Rough figures, taken from calculations and perturbed at random

Formula; Space group; Case; Theory; Remark; Result
polar orthorhombic HfO2; Pca21, no. 29; complex formed by a strontium-for-hafnium substitution and an aluminum-for-hafnium substitution (Sr_Hf–Al_Hf); approximate HSE06; "the host may rearrange around Al_Hf–Sr_Hf(0); the host may rearrange around Al_Hf–Sr_Hf(-1)"; E(0/−) - E_VBM 0.65 eV
wurtzite GaN; -; complex formed by a manganese-for-gallium substitution and a boron-for-gallium substitution (Mn_Ga–B_Ga); approximate HSE06; -; E(+/0) - E_VBM 0.52 eV